Compound & Space group & Functional & CBM effective mass [mₑ] \\
\hline
Fr6KCaTe3Cl21 & No. 23 & ML-HSE06 with spin-orbit coupling where it matters & 1.78 \\
C14H9IN2 & P-1 & ML-r2SCAN+rVV10 & 5.5 \\
Tl2BeCl4 & No. 38 & ML-r2SCAN+rVV10 & 0.63 \\
C6H8N12Zn & P-1 & ML-r2SCAN+rVV10 & 8.6 \\